orthorhombic AlY3S6 (#36) by ML-r²SCAN + spin-orbit coupling → valence spin splitting 0.04 meV
monoclinic Au2CaSr3 (#12) by ML-r²SCAN+rVV10 → transverse sound speed 1.41 km/s